These calculated values have been blurred a little, so none is exact

crystal, space group, case, functional, remark, result
α-quartz SiO2, P3221, C on O's site, approximate HSE06, -, +2/0 level below the conduction band minimum 5.31 eV
HfO2, Pca21, yttrium in place of one hafnium atom beside substitutional aluminum on the hafnium sublattice, approximate HSE06, the host may rearrange around Al_Hf–Y_Hf(+2); the host may rearrange around Al_Hf(+1); the host may rearrange around Y_Hf(+1), binding energy (positive if they attract) (Al_Hf(+1) + Y_Hf(+1) → Al_Hf–Y_Hf(+2)) 1.12 eV
wurtzite AlN, -, Ga_Al-V_N complex, approximate HSE06, -, +3/+2 ionization level above the VBM 0.74 eV
wurtzite GaN, P63mc, Be at a site normally held by Ga paired with Be substituting for Ga at nearest-neighbour distance, approximate HSE06, the host may rearrange around Be_Ga–Be_Ga(+1), binding energy associated with Be_Ga(0) + Be_Ga(0) + h⁺ → Be_Ga–Be_Ga(+1) 0.97 eV
4H-SiC, P63mc, one N atom in place of a host C atom as a nearest neighbour of N at an interstitial site, approximate HSE06, N_i can rearrange into a lower defect, binding energy of the complex formed via N_C(+1) + N_i(0) → N_C–N_i(+1) 0.03 eV